Within ML-r2SCAN with hybrid band edges, SiGe with a CaO overlayer (remark: a learned potential made the glass; this method failed a lab check) is found to have an electron tunneling barrier of 1.43 eV.

Within ML-r2SCAN with hybrid band edges, WS₂ monolayer with a Si₀.₆Ba₀.₄O₁.₆ overlayer (remark: a learned potential made the glass; this method failed a lab check) is found to have an electron tunneling barrier of 3.01 eV.

Within ML-r2SCAN with hybrid band edges, Si₃Ge with a HfTiO₄ overlayer (remark: a learned potential made the glass; this method failed a lab check) is found to have an electron tunneling barrier of 0.77 eV.

Within ML-r2SCAN with hybrid band edges, after melting in r2SCAN, amorphous Sc0.5Ti0.5O1.27N0.32 on InGaAs2 (remark: this method failed a lab check) is found to have an electron tunneling barrier of 1.59 eV.

4H-SiC with a Zr₀.₉Sc₀.₁O₁.₉₅ overlayer was studied in ML-r2SCAN with hybrid band edges (remark: a learned potential made the glass; this method failed a lab check), where its electron tunneling barrier equals 0.32 eV.

amorphous Ta0.6P0.4O2.5 on 4H-SiC was studied in ML-r2SCAN with hybrid band edges (remark: a learned potential made the glass; this method failed a lab check), where its electron tunneling barrier equals 1.23 eV.

GaN with a Si₀.₇La₀.₃O₁.₁₃N₀.₄₈ overlayer was studied in ML-r2SCAN with hybrid band edges (remark: a learned potential made the glass; this method failed a lab check), where its electron tunneling barrier equals 2.59 eV.

Within ML-r2SCAN with hybrid band edges, 4H-SiC with a Ti₂Nd₂O₇ overlayer (remark: a learned potential made the glass; this method failed a lab check; 4f levels left out) is found to have an electron tunneling barrier of -0.09 eV.

4H-SiC with an Al₀.₉Y₀.₁O₁.₅ overlayer was studied in ML-r2SCAN with hybrid band edges (remark: a learned potential made the glass; this method failed a lab check), where its electron tunneling barrier equals 0.93 eV.

Within ML-r2SCAN with hybrid band edges, GaN with a Mg₀.₅Ge₀.₅O₁.₀₉N₀.₂₇ overlayer (remark: a learned potential made the glass; this method failed a lab check) is found to have an electron tunneling barrier of 0.88 eV.

Within ML-r2SCAN with hybrid band edges, MoS₂ monolayer with a Zn₀.₉Ta₀.₁O₁.₁₅ overlayer (remark: a learned potential made the glass; this method failed a lab check) is found to have an electron tunneling barrier of 0.82 eV.

Within ML-r2SCAN with hybrid band edges, 4H-SiC with a ZnMgO (Zn fraction 0.8) overlayer (remark: a learned potential made the glass; this method failed a lab check) is found to have an electron tunneling barrier of -1.67 eV.